Estimated by a model fitted to DFT

[estimated r2SCAN+rVV10] cubic RuAl(110) with an α-V2C(110) overlayer: work of separation per unit area = 4.85 J/m^2
[estimated r2SCAN+rVV10] orthorhombic LaCrO3(100) with a perovskite NdScO3(100) overlayer: work of separation per unit area = 3.22 J/m^2
[estimated r2SCAN+rVV10] CsCl-type TbZn(111) with a hexagonal Zr5Si3(0001) overlayer: work of separation per unit area = 2.9 J/m^2
[estimated r2SCAN+rVV10] Pm-3m MgAg(110) on R3m ZrCl2(0001) (remark: this method failed a lab check: work of separation): work of separation per unit area = 0.22 J/m^2
[estimated r2SCAN+rVV10] 413 MAX phase AlTi4N3(0001) with a tetragonal HfSiS(001) overlayer: work of separation per unit area = 3.08 J/m^2
[estimated r2SCAN+rVV10] cubic SrMg(111) with a cubic LuRh2(111) overlayer: work of separation per unit area = 2.76 J/m^2
[estimated r2SCAN+rVV10] orthorhombic VB(111) with a TiSi2(001) [Cmcm] overlayer: work of separation per unit area = 3.63 J/m^2
[estimated r2SCAN+rVV10] cubic TiIr3(100) with a cubic YH2(111) overlayer: work of separation per unit area = 3.33 J/m^2
[estimated r2SCAN+rVV10] rhombohedral LiRhO2(10-14) with an orthorhombic PdF4(100) overlayer: work of separation per unit area = 3 J/m^2
[estimated r2SCAN+rVV10] cubic KCl(100) with a B2 YAg(111) overlayer (remark: this method failed a lab check: work of separation): work of separation per unit area = 0.58 J/m^2
[estimated r2SCAN+rVV10] TaN(11-20) [P-6m2] with a cubic Nb3Sn(100) overlayer: work of separation per unit area = 4.61 J/m^2
[estimated r2SCAN+rVV10] Fm-3m Cu(110) on R-3m Sr2NBr(10-14) (remark: this method failed a lab check: work of separation): work of separation per unit area = 1.19 J/m^2